Estimates, from a fitted model

# ML-estimated highest phonon frequency [cm⁻¹]; ML-estimated mean atomic volume [Å³]; ML-estimated total thermal conductivity [W/(m K)]; ML-estimated shear modulus [gigapascals]
In2CsAg 160 33.2 7.7 11.8
Pb2GdI7 140 42.5 0.471 7.1
Pr2S3O12 1200 13.61 1.96 28.8
Si0.93Ge0.07 520 20.3 40.4 61
Ba2CS4 1000 26.1 1.07 12.6
Tl2Bi3Se7I 200 29.6 0.432 14.4
PdCo2K2 340 28.0 18.1 9.4
MgK4P2 410 35.4 1.50 8.1
SbI2O 560 31.2 0.89 9.4
GdI7Te 190 43.1 0.53 6.5
YSbTeSe2 220 28.6 0.89 19.5
Sr2NiSi2O7 1000 13.62 2.69 47.5
niobium(III) bromide (NbBr3) 310 26.1 1.55 13.0
Ge0.99Sn0.01O2 910 11.15 33.3 72
Pb2KBr5 150 31.4 0.394 8.1
Ta2Zn2O7 910 12.18 2.36 65
PdCdHo2O6 640 12.29 2.37 62
AlP0.4As0.6 430 21.8 31.2 45.7
Mg2As0.36P1.64O7 1200 11.07 3.43 62
Mo3FeO6 710 11.08 5.1 56
W2Li4O9BrN 1200 13.28 1.28 21.5
Gd2Se3O9 870 14.81 1.99 22.2
Ga2CaSr5Se5S4 350 25.7 0.83 25.5
Mn0.88Fe0.12CO3 (R-3c) 1400 10.38 4.11 44.9